Machine-learning estimates for possibly hypothetical materials:

Within ML-r²SCAN, Ag₂In₆Sn intermetallic in C2/m is found to have a predicted band gap of 0.00 eV.
La₄Ca₂Sb₃N₂ in Cccm was studied in ML-r2SCAN+rVV10, where its formation energy equals -1.42 eV per atom.